Estimates, from a fitted model

# ML-estimated fundamental gap [eV]; ML-estimated Vickers hardness [GPa]
Cs2Sn3(InS5)2 2.5, 1.5
Al0.2Se0.3As1.8 1.2, 2.5
CrDy2FeO6 1.9, 11
Cd0.05CuFSeSr0.95 2.7, 2.2
BaAl1.99Fe0.01O4 5.9, 7.1
K3RbSn3Te8 (space group P4/nbm) 1.2, 0.9
Cu2ZnSn0.87Ge0.13S4 1.6, 3.3
Fe1.98La0.02O3 2.1, 9